Estimates, from a fitted model

# ML-estimated forbidden gap [electron volts]; ML-estimated volume per atom [Å³]; ML-estimated highest phonon frequency [cm-1]; ML-estimated bulk modulus [gigapascals]; ML-estimated enthalpy of formation ΔH_f [eV per atom]
sodium platinum sulfide NaPt2S3: 1.5 19.9 368 52 -0.63
MnFe(ZrSe3)2: 0.9 23 260 48.8 -1.15
NdAl4BSe6O27: 5.3 13.4 1118 49.6 -1.83
barium niobium sulfide Ba2NbS4: 1.4 27 419 45.0 -1.90
Rb3In3Ag2Cd4S11: 2.4 27 352 34.4 -0.85
La15B8N25: 3.0 14.4 1450 121 -1.54
zirconium copper oxide ZrCuO3: 2.7 11.9 739 113 -2.56
ZrS1.49Se0.51 (space group P-3m1): 1.6 23 330 37.6 -1.71